Crystal, Symmetry, System, Functional, Result
Ti2N2Te, P63/mmc, (10-12) surface, an ML model of the study of adsorption in HSE06+D4 (starting from r2SCAN's structures), H adsorption energy (HSE06+D4) -0.7 eV
rhombohedral ThHo2, "R-3m, no. 166", (01-12) slab, ML-RPBE, DFT (RPBE) adsorption energy for H* -0.8 eV